The numbers that follow are not calculations or measurements: all are machine-learned estimates of what the specified method would give. Some random noise has been added.

Result for a zinc interstitial paired with a sodium interstitial in cassiterite (SnO2), surrogate HSE06 level, binding energy (> 0 is attractive) for neutral defects: 0.6 eV.
[surrogate HSE06] The pairing energy (positive if bound) for neutral defects for Sb on As's site next to Se on As's site in zinc-blende GaAs (F-43m) is 0.01 eV.
If surrogate HSE06 is used for an aluminum interstitial neighboring a fluorine interstitial defect in zinc-blende AlAs, the resulting complex binding energy (neutral defects, positive means attraction) is 2.0 eV.
Next is Sr substituting for Te with an adsorbed B atom as its nearest neighbour in 1L MoTe$_{2}$, where surrogate HSE06 puts the neutral binding energy (referenced to the two isolated neutral defects, positive if pairing is favoured) at -0.1 eV.
Method: surrogate HSE06; property: binding energy E_b (positive if bound) for neutral defects; structure: a complex of Ni on the Si site and the Na interstitial in 4H-SiC (P63mc); value: 3.24 eV.
For a H-for-O substitution complexed with a Na-for-Al substitution in alpha-Al2O3, the binding energy (positive if they attract) (between neutral defects) at the surrogate HSE06 level of theory is 2.94 eV.
Method: surrogate HSE06; property: complex binding energy (positive if bound) for neutral pair from neutral constituents; structure: Sb_Sn–Ptᵢ in rutile O₂Sn; value: 0.4 eV.
When a titanium vacancy defect complexed with a zirconium-on-titanium substitution in tetragonal SrTiO$_3$ is treated with surrogate HSE06, the binding energy (positive if they attract) (between neutral defects) is about -0.54 eV.
The predicted binding energy (positive if they attract) (between neutral defects) for a defect pair of zirconium replacing zinc and a chlorine interstitial defect in zincblende ZnS, using surrogate HSE06, is 4.44 eV.
For the association energy (neutral defects, > 0 is attractive) of the Clᵢ–Tiᵢ pair in cubic diindium trioxide, surrogate HSE06 yields 4.3 eV.
When a Nb–S defect pair (Nb_Zr–S_i) in zircon (ZrSiO4) is treated with surrogate HSE06, the pairing energy for neutral pair from neutral constituents (positive = bound) is about 4.0 eV.
